Rough figures, taken from calculations and perturbed at random.

The metastable trap level Et − Ev (1-/2-) for the Zr-N pair (Zr_Al–N_i) in AlN (aluminum nitride), according to approximate r2SCAN, is 2.98 eV.
The table lists the approximate HSE06 metastable trap level Et − Ev (3-/4-) for the C-P pair (C_N–P_Si) in β-Si3N4 (P6_3/m) (remark: some electrons of C_N–P_Si(-4) may be the host's own; C_N–P_Si(-4) may not be converged) as 5.2 eV.
Approximate r2SCAN | B on Be's site next to a vacancy of O in wurtzite BeO (P63mc) (remark: B_Be–v_O(-3) can rearrange into a lower defect; B_Be–v_O can rearrange into a lower defect) | metastable trap level Et − Ev (2-/3-) | 6.7 eV
We report the approximate HSE06 metastable trap level Et − Ev (1-/2-) for the Sr-vacancy pair (Sr_La–Vac_La) in hexagonal La2O3 (P-3m1) (remark: the host may rearrange around Sr_La–v_La(-2)) as about 1.46 eV.
For a system consisting of B on Si's site next to B on Si's site in HfSiO4 (I41/amd) (remark: the host may rearrange around B_Si–B_Si(+1); a lower state of B_Si–B_Si(+1) may be missing; the host may rearrange around B_Si–B_Si(0)), the approximate HSE06 metastable trap level Et − Ev (1+/0) is about 1.78 eV.
The approximate HSE06 data give the metastable trap level Et − Ev (2-/3-) for a Zr vacancy defect (Vac_Zr) in monoclinic ZrO2 (P2_1/c) (remark: v_Zr can rearrange into a lower defect) as about 2.51 eV.
Estimated metastable trap level Et − Ev (1-/2-) for the H-H pair (H_i–H_i) in A-type La2O3 (approximate HSE06): about 1.00 eV.
